# Neural-network predictions for known or invented materials (not simulated directly)

Crystal & Symmetry & System & Method & Remark & Result \\
\hline
tetragonal IrIn6 & P4/mmm, no. 123 & In_Ir + Ir_In antisite pair, charge: 0 & ML-DFT-r2SCAN & - & energy cost of swapping two nearby atoms 2.1 eV \\
monoclinic ScSb3S6 & C2/m, no. 12 & - & ML-r2SCAN+rVV10 & - & effective mass of electrons 0.5 m₀ \\
orthorhombic Mg2GaRh4Pb & Pmmn, no. 59 & - & ML-DFT-r2SCAN & - & predicted bandgap energy 0.0 eV \\
monoclinic CuWSnO6 & C2/c, no. 15 & at T = 300 K & ML-DFT-r2SCAN & - & κ_lat without phonon-isotope scattering 5 W/mK \\
N0.6Zr0.4 glass (mass density 3.016 g cm⁻³) & - & - & ML-DFT-r2SCAN & a learned potential made the glass & εs 22 \\
orthorhombic SrSe4Ga & Cmcm, no. 63 & (010)-oriented surface & ML-DFT-r2SCAN & - & workfunction 5.0 eV \\
LiSr3In & Cmcm & (100) surface & ML-r2SCAN+rVV10 & - & surface energy 0.6 J/m2 \\
tetragonal GaBP2 & I-42d, no. 122 & - & ML-DFT-r2SCAN & - & hole mass 0.4 m₀ \\